Surrogate-model predictions

{"compound": "α-Al2O3", "system": "Fe substituting for Al directly beside an interstitial Co atom", "method": "ML-predicted HSE06", "binding energy for E_F pinned at the conduction band's bottom [eV]": 0.76}
{"compound": "cubic diamond (C)", "system": "nearest-neighbour pair of a single Cl interstitial and the Ge-on-C substitution", "method": "ML-HSE06", "binding energy when E_F lies at mid-gap [eV]": 0.12}
{"compound": "rhombohedral LaAlO3", "system": "Fe on the La sublattice adjacent to B substituting for La", "method": "ML-HSE06", "remark": "shallow levels aren't counted", "+2/+1 level below the conduction band minimum [eV]": 4.88}
{"compound": "wurtzite BeO", "system": "nearest-neighbour pair of a single Ga atom replacing Be and a single Zr atom replacing Be", "method": "ML-predicted HSE06", "stabilization energy of the pair in Ga_Be(-1) + Zr_Be(0) → Ga_Be–Zr_Be(-1) [eV]": 1.68}